Formula	Symmetry	Case	Theory	E_surf [J/m^2]
BaMnSc2S5 (barium manganese scandium sulfide)	Pmc2_1	(010) face	ML-DFT-r2SCAN	0.7
Sr4La6Cd3Se15S (101)	I-4	-	ML-DFT-r2SCAN	0.6
La5In3Br (lanthanum indium bromide)	P6_3/mcm	(11-22) face	ML-DFT-r2SCAN	0.8
Ho3Tm2S6 (holmium thulium sulfide)	C2/m	(10-1) face	ML-DFT-r2SCAN	0.7